A fitted model's guesses for possibly hypothetical materials (not simulated directly)

With ML-r2SCAN meta-GGA, we obtain for the (10-14) surface of intermetallic Ba2CaAg3Pt3 (R3m, #160) a work function of 2.84 eV.